Crystal, Symmetry, System, Functional, Remark, Result
SiGeO3, "Imm2, No. 44", "Si_i center, in the growth environment that most promotes this defect", ML-r²SCAN+rVV10 with HSE06 band edges, further charges may be stable, defect formation energy with EF halfway between the VBM and CBM 6.1 eV
Ba2Al3BeGe4, "P-4m2, No. 115", -, ML-DFT (r2SCAN), -, enthalpy of formation -0.4 eV atom⁻¹
MgSr3Zr4O12, "P4/mmm, No. 123", -, ML-DFT (r2SCAN), -, clamped-ion permittivity ε∞ computed with the r2SCAN functional 4.3
Na5ReO6, "C2/m, No. 12", -, ML-DFT (r2SCAN), -, static relative permittivity 13
Y2Mn2Te5, "Cm, No. 8", "V_Te center, in the growth environment that most promotes this defect", ML-r²SCAN+rVV10 with HSE06 band edges, further charges may be stable, defect formation energy with EF halfway between the VBM and CBM 2.4 eV
Li8NpTa6NbO24, "R3m, No. 160", -, ML-r²SCAN+rVV10, -, enthalpy of formation -3.0 eV atom⁻¹
Ta-terminated ε-TaN-structured TaN(0001) with an Os(0001) overlayer, -, -, ML-r²SCAN+rVV10, this method failed a lab check, interface separation energy 6.6 J m-2
MoZn4, I4/m, (101) surface, ML-DFT (r2SCAN), -, vacuum work function 4.3 eV
amorphous Al56Ti26Mg18 oxide, -, -, ML-r²SCAN with HSE06's shift, a learned potential made the glass; this method failed a lab check, estimated optical band gap (Tauc) 4.4 eV
V2Pd3Pt, "Pmm2, No. 25", -, ML-DFT (r2SCAN), -, estimated bandgap energy 0.0 eV
Zr3Ti9Cr8Si14Ir3, "Cmcm, No. 63", -, ML-DFT-PBEsol, -, room-temperature resistivity 143 μΩ·cm
Ho2HfS5, Pnma, -, ML-DFT (r2SCAN), -, B0 94 GPa